ML estimates:

Calculations on a Ni3Ge contact to BP(001) with ML-r²SCAN yield an interface energy of 1.2 J/m².
With ML-r²SCAN, we obtain for a ZrAg contact to SiGe(110) an interface energy of -0.6 J/m².
Calculations on a Hf5Si3 contact to Si(111), with interfacial N with ML-r²SCAN yield an interface energy of 0.3 J/m².
With ML-r²SCAN, we obtain for a V3Pt contact to c-BN(001) an interface energy of 3.4 J/m².